Calculated results with some random noise added

[approximate DFT (r2SCAN)] HfO2 (space group P21/c), B migration by the interstitial mechanism, monoclinic, charge +3: [0 0 1] migration barrier = 0.03 eV